Estimates, from a fitted model

For each compound: ML-estimated bulk modulus K [GPa]; ML-estimated ΔH_f [eV atom⁻¹]; ML-estimated temperature of fusion [K]; ML-estimated Debye temperature [kelvin]; ML-estimated thermal conductivity [W/(m K)]
Ge₀.₄Sn₀.₆S = 38 -0.47 930 230 0.9
Tb5O7 = 140 -3.87 2600 380 7.5
K3Sm6ClO10 = 80 -3.28 2100 340 1.4
Cd₂TiSe₄ = 33 -0.83 1100 180 0.9
Ru₄KAs₁₂ = 120 -0.36 1400 330 3.8
Ti6YbSiC4 = 160 -0.88 2600 630 20
Si2Au = 110 -0.03 1100 320 16
Ag₂Al₁₂C₄O₁₅ = 160 -2.50 1900 640 5.0
Ti₂FeCu = 140 -0.18 1300 390 16
AlBr = 19 -0.88 700 210 2.4
Ge₁₀O₂₉ (P2/m) = 39 -1.14 750 380 7.5
K2SBr6 = 16 -0.91 770 150 0.71
Nb2SiMo5 = 250 -0.27 2500 450 27
CaTi4Zn3O12 = 200 -2.89 1800 610 2.4
SrBe4O5 = 130 -3.08 2000 710 6.1
Sb₈.₈₆Ni₄Sn₃.₁₄ = 79 -0.23 950 230 20